These calculated values have been blurred a little, so none is exact

| formula | symmetry | case | functional | remark | result |
|---|---|---|---|---|---|
| wurtzite GaN | - | nearest-neighbor pair of a Ge_Ga substitution and substitutional aluminum on the gallium sublattice | approximate HSE06 | - | binding energy with the Fermi level at mid-gap -0.54 eV |
| HfZrO4 | Pc | first-neighbour pair formed by substitutional La on the Zr site and Sc occupying one Hf site, an ordered alloy | approximate HSE06 | the host may rearrange around La_Zr–Sc_Hf(+2); the host may rearrange around La_Zr(+2); the host may rearrange around Sc_Hf(+1) | equilibrium binding energy at the host's own trapped hole's level 0.91 eV |
| α-quartz SiO2 | - | oxygen vacancy beside aluminum in place of one silicon atom | approximate HSE06 | - | complex binding energy for total charge +1 2.81 eV |
| monoclinic HfO2 | - | substitutional Sr on the Hf site and a single W atom replacing Hf side by side | approximate HSE06 | the host may rearrange around Sr_Hf–W_Hf(+2); the host may rearrange around Sr_Hf(0) | binding energy for Sr_Hf(0) + W_Hf(+2) → Sr_Hf–W_Hf(+2) 0.94 eV |
| silicon | - | Pt on Si's site next to Sn on Si's site | approximate HSE06 | - | binding energy (Fermi level at mid-gap) 0.33 eV |
| m-ZrO2 | - | 1NN complex of an empty O lattice site with substitutional Hf on the Zr site | approximate HSE06 | - | binding energy (positive if they attract) (between neutral defects) -0.03 eV |
| InGaZnO4 | P2/m | Li substituting for Zn paired with the Si_Ga substitutional defect at nearest-neighbour distance, an ordered alloy | approximate HSE06 | - | pair binding energy for a Fermi level at the conduction band's bottom 0.57 eV |